Sc₂Ge₂O₇(101) surface in P4₁2₁2
functional: ML-r²SCAN
ionization potential: 7.29 eV

KNp₆O₁₈(111̄) surface in C2/c
functional: ML-r2SCAN+rVV10
ionization potential: 5.98 eV